These calculated values have been blurred a little, so none is exact.

Approximate DFT-r2SCAN predicts the relative energy (Ga site in bulk-like In0.25Ga0.75As vs. main interface site) for Mn in place of Ga or In at the interface of In0.25Ga0.75As on GaAs(001) (1.56×10¹⁴ per cm²) to be about 0.01 eV.
Property: relative energy (Ga site in bulk-like GaSb vs. main interface site); system: the InAs/GaSb(001) heterojunction with an interfacial Zn_Ga defect (1.33×10¹⁴ per cm²); approximate DFT-HSE06 value: 0.06 eV.
The table lists the approximate DFT-r2SCAN energy of the interstitial configuration in the interior of the Si0.25Ge0.75 layer, measured from the primary interface site for Cu as an interstitial at the interface of Ge on Si0.25Ge0.75(001) (1.59×10¹⁴ per cm²) (remark: another sort of site lies lower; the alloy is an ordered stand-in) as 0.0 eV.
Our approximate DFT-r2SCAN estimate of the relative energy (Si site in bulk-like Si0.5Ge0.5 vs. main interface site) for Tl_Ge or Tl_Si at the Si0.5Ge0.5/Ge(001) heterointerface (1.55×10¹⁴ per cm²) (remark: the alloy is an ordered stand-in) is about 0.22 eV.
With approximate DFT-r2SCAN, the relative energy when substituting for Si in the bulk-like region of Si (main interface site = 0) for substitutional Be on Ge or Si sites at the Si0.5Ge0.5/Si(001) interface (1.69×10¹⁴ per cm²) (remark: the alloy is an ordered stand-in) is about 0.6 eV.
Going by approximate DFT-HSE06, the relative energy (Ga site in bulk-like GaSb vs. main interface site) for Al in place of Ga at the interface of InAs on GaSb(001) (1.33×10¹⁴ per cm²) should be about 0.04 eV.
Within the approximate DFT-r2SCAN approximation, the relative energy (N-site substitution in the 6th GaN atomic layer vs. main interfacial site) for the AlN/GaN(0001) heterojunction with an interfacial Sb_N defect (2.85×10¹⁴ per cm²) takes the value about 0.0 eV.
Using approximate DFT-r2SCAN, we find that the relative energy when substituting for As in the first Al0.25Ga0.75As atomic layer (main interface site = 0) for Bi in place of As at the interface of Al0.25Ga0.75As on GaAs(001) (1.56×10¹⁴ per cm²) is about 0.06 eV.
At the approximate DFT-HSE06 level, the relative energy when substituting for Ge in the bulk-like region of Ge (main interface site = 0) for the Ge/Si0.25Ge0.75(001) heterojunction with an interfacial Ge or Si atom replaced by Mg (1.59×10¹⁴ per cm²) (remark: the alloy is an ordered stand-in) is -0.08 eV.
